Surrogate-model predictions

- film of Na₂Se(110) on cubic LaAlO₃(110): ML-predicted r2SCAN+rVV10 work of separation 0.66 J/m²
- film of NbC(100) on Sr₃SiO(010): ML-predicted r2SCAN+rVV10 (remark: this method failed a lab check: work of separation) work of separation 1.15 J/m²
- film of LaRh₂(111) on CaIn₂P₂(0001): ML-predicted r2SCAN+rVV10 (remark: this method failed a lab check: work of separation) work of separation 2.15 J/m²
- film of YMg(111) on Ta(100): ML-predicted r2SCAN+rVV10 work of separation 2.57 J/m²
- film of ZnGeP₂(101) on Sr₂B₂O₅(100): ML-predicted r2SCAN+rVV10 work of separation 0.83 J/m²
- film of BaAg₂(011) on LaCuOSe(101): ML-predicted r2SCAN+rVV10 (remark: this method failed a lab check: work of separation) work of separation 0.84 J/m²
- Im-3m Fe(100) on F-43m SiGe(110): ML-predicted r2SCAN+rVV10 (remark: this method failed a lab check: work of separation) work of separation 3.57 J/m²
- Pt(001)/Sn-ended 211 MAX-structured Zr₂SnC(0001): ML-predicted r2SCAN+rVV10 (remark: this method has passed no lab check, and failed one on pairs that react) work of separation 4.18 J/m²